# Learned estimates of DFT results for known or invented materials (not simulated directly)

ML-r2SCAN+rVV10 with HSE06 band edges gives CuI(100) [F-43m] with a RbAgO(100) [I4/mmm] overlayer a VBO (film relative to the substrate) of -0.55 eV.
ML-r2SCAN+rVV10 gives the Ag2Be2SnS5(100) surface (P21/c, monoclinic) (from the bulk band edges) a VBM depth below vacuum of 5.90 eV.
ML-r2SCAN+rVV10 with HSE06 band edges predicts that Ge(100) [Fd-3m] with a CaPtO3(001) [Cmcm] overlayer has a VBO (film relative to the substrate) of -1.66 eV.
ML-r2SCAN+rVV10 with HSE06 band edges predicts that Fe2O3(10-11) [R-3c] with a Se(10-10) [P3121] overlayer has a VBO (film relative to the substrate) of 1.30 eV.
ML-r2SCAN gives the Rb2CoTe3O12(102) surface (P4mm, tetragonal) a WF of 5.93 eV.
an ML model of the study of a defect (r2SCAN, against HSE06's band edges) gives Ge(Te) in Ca2SnGeTe4 (R-3m, rhombohedral) (remark: further charges may be stable) an E_f(defect) at EF = (EV + EC)/2 for the most favorable chemical potentials of 1.76 eV.
ML-r2SCAN+rVV10 gives amorphous Si50Y31Ba19 oxynitride with 14% N (remark: a learned potential made the glass) an E_form of -3.09 eV per atom.
ML-r2SCAN gives KAgZnTiS4 (Ama2) a heat of formation of -1.12 eV per atom.
ML-r2SCAN and HSE06 predicts that Rb4KF5 (I4/m, tetragonal) has an electronic dielectric constant of 1.97.
ML-r2SCAN predicts that Nb3Pt on GaP(001) has an interfacial energy per unit area (γ_int) of 0.53 J m⁻².
ML-r2SCAN with HSE06's shift predicts that amorphous HfBTaOx (Hf:B:Ta = 43:33:24) (remark: a learned potential made the glass; this method failed a lab check) has a predicted Tauc optical gap of 5.06 eV.
ML-r2SCAN gives Rh3Si (C2/m, monoclinic) an intrinsic resistivity at 300 K of 41.2 μΩ cm.
ML-r2SCAN predicts that amorphous In50Ge26Cu24 oxide (remark: a learned potential made the glass) has a static dielectric constant of 13.6.
ML-r2SCAN with HSE06 band edges gives Al(S) in AgAlS2 (I-42d, tetragonal) (remark: further charges may be stable) a charge-state transition level (0/+1) referenced to the VBM of 1.79 eV.
ML-r2SCAN gives the Rh2GaAs(010) surface (Pmn21, orthorhombic) a WF of 4.71 eV.
ML-r2SCAN with HSE06 band edges gives the Be/4H-SiC(0001) metal-semiconductor junction (remark: this method failed a lab check) an n-type barrier height of 0.93 eV.